an ML model of a dielectric-dependent hybrid + spin-orbit coupling predicts that the Sr0.5Ca0.5Zr0.75Sn0.25O3/Ba0.5Sr0.5HfO3 interface on SrZrO3(001) (remark: this method failed a lab check) has a conduction band offset ΔEc (positive if lower in Sr0.5Ca0.5Zr0.75Sn0.25O3) of -0.1 eV.

an ML model of a dielectric-dependent hybrid + spin-orbit coupling gives the β-Al0.75In0.5Ga0.75O3/β-Al0.75Ga1.25O3 interface on β-Al0.5In0.25Ga1.25O3(010) (remark: this method failed a lab check) a conduction band offset ΔEc (positive if lower in β-Al0.75In0.5Ga0.75O3) of 0.8 eV.

an ML model of a dielectric-dependent hybrid + spin-orbit coupling predicts that the β-Al1.5Ga0.5O3/β-Al0.5In0.25Ga1.25O3 interface on β-Al0.75Ga1.25O3(−201) (remark: this method failed a lab check) has a conduction band offset ΔEc (positive if lower in β-Al1.5Ga0.5O3) of -1.0 eV.

an ML model of a dielectric-dependent hybrid + spin-orbit coupling gives SrTiO3/La0.5Y0.5InO3 on LaScO3(001) (remark: this method failed a lab check) a conduction band offset ΔEc (positive if lower in SrTiO3) of 1.2 eV.